ML estimates for real and hypothetical materials (not first-principles results).

formula, space group, functional, result
CsAg3TiSe4 (cesium silver titanium selenide), P2_1/m, ML-r²SCAN+rVV10 shifted to the HSE06 gap, "E_onset (direct absorption, α = 1/μm) 2.60 eV"
Ba3LaMg6Sn18Pt12, Imm2, ML-r2SCAN, solar absorptance αs (opaque) 44.3 %